{"compound": "Sr2Pd6InSn", "space_group": "C2/m", "method": "ML-r2SCAN", "states at the Fermi level [per eV per atom]": 0.36}